According to ML-r2SCAN+rVV10, GaAl3N4 (Cm) (temperature: 300) has a lattice contribution to the thermal conductivity at 300 K (directional average, single isotope per element, r2SCAN + BTE) of 161 W m⁻¹ K⁻¹.
According to ML-r2SCAN with HSE06 band edges, Pt3In on GaAs(110) (remark: this method failed a lab check) has an n-SBH of 0.71 eV.
According to ML-r2SCAN meta-GGA, Cd4MgO5 (P-421m) has a formation energy from the elements of -1.51 eV per atom.
According to ML-r2SCAN meta-GGA, the (001) surface of Na4Sb2O5 (Pnna) has a γ_surf of 0.34 J m-2.
According to ML-r2SCAN meta-GGA, Hf4ZrN4 (P-1) has a predicted bandgap of 0.00 eV.
At the ML-HSE06 hybrid DFT level, ZnMg3Se4 (P-4m2) shows a predicted bandgap of 3.25 eV.
At the ML-r2SCAN+rVV10 with HSE06 band edges level, Ni(111) on CaTiO3(001) (orthorhombic perovskite structure) shows an n-SBH of 0.29 eV.
At the ML-r2SCAN+rVV10 level, Au2O3 (010) (Fdd2)/InGaZnO4 (11-20) (R3m) (remark: this method failed a lab check) shows an interfacial work of separation of 1.63 J m-2.
At the ML-r2SCAN with HSE06 band edges level, ScZn12 deposited on AlGaN2 (000-1) (remark: this method failed a lab check) shows an n-SBH of 2.15 eV.
According to ML-r2SCAN meta-GGA, non-crystalline 73.4HfO2·26.6Ta2O5 (remark: a learned potential made the glass) has a dielectric constant κ (static) of 18.8.
At the ML-r2SCAN meta-GGA level, Li7AgN4O2 (Immm) shows a modulus of rigidity of 41.4 GPa.
According to ML-r2SCAN+U+rVV10 and HSE06, CsZrCl6 (C2/c) has a total (electronic + ionic) dielectric constant of 6.22.
According to ML-r2SCAN meta-GGA, Te8Ga3In3Sn10 (R3m) has an incompressibility of 31.3 GPa.
According to ML-r2SCAN+U, Cs2HfMo3O12 (R32) (remark: without LO-TO splitting) has an ω_max(Γ) of 983 1/cm.
According to ML-r2SCAN and r2SCAN+rVV10, Li4Ac4ThTl2H2S10 (P1) has a total (electronic + ionic) dielectric constant of 17.8.
According to ML-r2SCAN with HSE06 band edges, Ti3Cu4 on Ga2AsP(001) (remark: this method failed a lab check) has an n-SBH of 0.92 eV.
At the ML-r2SCAN meta-GGA level, a GeZnCu2(10-10) slab (P63/mmc) shows a workfunction of 4.53 eV.
At the ML-r2SCAN with HSE06 band edges level, the point defect Li_Sr in SrAl4S7 (Pmn21) (remark: further charges may be stable) shows a transition level ε(0/−1) measured from the VBM of 1.09 eV.
According to ML-r2SCAN+rVV10, the Cu2S homobilayer (remark: this method failed a lab check) has a work of adhesion of 0.403 J m-2.
According to ML-r2SCAN meta-GGA, YSeF (Fmm2) has a modulus of rigidity of 35.9 GPa.
According to ML-r2SCAN+rVV10 with HSE06 band edges, In on Ge's site in GeS2 (P42/nmc) (remark: further charges may be stable) has a transition level ε(0/−1) measured from the VBM of 0.67 eV.
According to ML-HSE06 hybrid DFT, MgBeSe2 (Cm) has an electronic dielectric constant of 4.87.
At the ML-r2SCAN meta-GGA level, DyGa2SiMoIr2 (Cmmm) (remark: 4f levels left out) shows a predicted bandgap of 0.00 eV.
According to ML-r2SCAN+rVV10 with HSE06 band edges, Te (10-10) (P3121)/YTaO4 (001) (P2/c) has a band offset VBM(Te) − VBM(YTaO4) of 3.71 eV.
According to ML-r2SCAN+rVV10, CaTe (100) (Fm-3m)/AlGaAs2 (001) (P-4m2) [zincblende (100)] (remark: this method failed a lab check) has an interfacial work of separation of 0.61 J m-2.
At the ML model of a dielectric-dependent hybrid + spin-orbit coupling level, the KTaxNb1−xO3 (x = 0.25)–PbHfO3 heterointerface on La0.5Y0.5Ga0.5Sc0.5O3(001) (remark: this method failed a lab check) shows a band offset VBM(KTa0.25Nb0.75O3) − VBM(PbHfO3) of -0.90 eV.
According to ML-HSE06 hybrid DFT, ThBe15Cu14H16 (P4) has a predicted bandgap of 0.00 eV.
According to ML-r2SCAN+rVV10, a Sc4MgB6(151) slab (Cmmm) has a γ_surf of 1.95 J m-2.
At the ML-r2SCAN+rVV10 with HSE06 band edges level, AlGa3N4 (010) (Cm) [wurtzite (11-20)]/Si (110) (Fd-3m), fit 3 shows a band offset VBM(AlGa3N4) − VBM(Si) of -2.04 eV.
At the ML-r2SCAN meta-GGA level, BiTiSe2 (P-6) shows an incompressibility of 54 GPa.
According to ML-r2SCAN+rVV10, non-crystalline 46.2In2O3·46.2SnO2·7.7Ga2O3 (remark: a learned potential made the glass) has a formation energy per atom (E_form) of -1.79 eV per atom.
At the ML-r2SCAN meta-GGA level, NbC deposited on c-BN (001) shows an interface energy of 3.99 J m-2.